# Values estimated by a neural network (not first-principles results)

ML-r²SCAN+rVV10 run on ordered CaTe0.25S0.75 [R-3m] finished: electron mass (along c) = 0.52 m_e
ML-r²SCAN run on Ba2ZrSi4SnO14 [P2_1] finished: electron mass (along c) = 0.59 m_e
ML-r²SCAN run on CaMg7Cr4Se14 [R-3m] finished: electron mass (along c) = 2.13 m_e
ML-r²SCAN+rVV10 run on Rb3BiS8 [I-42m] finished: electron mass (along c) = 1.60 m_e
ML-r²SCAN run on Cs2Se2O7 [C2221] finished: electron mass (along c) = 0.76 m_e
ML-r²SCAN run on AlSnAs2AuO7 [P2_1/m] finished: electron mass (along c) = 1.08 m_e
ML-r²SCAN run on K2Rb9TlF12 [Cmmm] finished: electron mass (along c) = 1.10 m_e
ML-r²SCAN run on HoAgS2 [P2_12_12_1] finished: electron mass (along c) = 1.14 m_e
ML-r²SCAN+rVV10 run on La3CuAuSe3Cl7 [C2/c] finished: electron mass (along c) = 1.32 m_e
ML-r²SCAN+U run on K4Mg2Cr2Co2F17 [R-3m] finished: electron mass (along c) = 23.3 m_e
ML-r²SCAN run on SrCdV2O7 [Pnma] finished: electron mass (along c) = 8.7 m_e
ML-r²SCAN run on Y6MnSn2Se14 [P3] finished: electron mass (along c) = 0.88 m_e
ML-r²SCAN+rVV10 run on Sr2Ca3V3O13 [P-1] finished: electron mass (along c) = 10.7 m_e
ML-r²SCAN run on SrMg2Tl2PbS2O5 [P-1] finished: electron mass (along c) = 0.74 m_e
ML-r²SCAN+rVV10 run on Rb3Ca2F3Cl4 [Immm] finished: electron mass (along c) = 0.52 m_e
ML-r²SCAN+rVV10 run on ordered SnTe0.5Se0.5 [Pmc2_1] finished: electron mass (along c) = 0.278 m_e
ML-r²SCAN run on BaSr3Si2 [Pmc21] finished: electron mass (along c) = 0.39 m_e
ML-r²SCAN+U run on N2AsO6 [P4/n] finished: electron mass (along c) = 8.0 m_e
ML-r²SCAN run on PbSm2FeS5 [I4/mcm] finished: electron mass (along c) = 4.1 m_e
ML-r²SCAN run on Li4Ag11Te3O9F21 [Cc] finished: electron mass (along c) = 7.9 m_e
ML-r²SCAN run on La3ZrSi3H3S14 [C2/c] finished: electron mass (along c) = 1.63 m_e
ML-r²SCAN+rVV10 run on AlGaTeS2 [Cmc2_1] finished: electron mass (along c) = 0.46 m_e
ML-r²SCAN+U run on LuNiO2 [P6_3/mcm] finished: electron mass (along c) = 1.68 m_e
ML-r²SCAN run on Mg2Zn3InPO9 [C2/c] finished: electron mass (along c) = 0.36 m_e